Calculated results with some random noise added

[approximate HSE06] monoclinic ZrO2, Hf_Zr substitution paired with substitutional scandium on the zirconium sublattice: thermodynamic +2/0 level above the valence band = 0.43 eV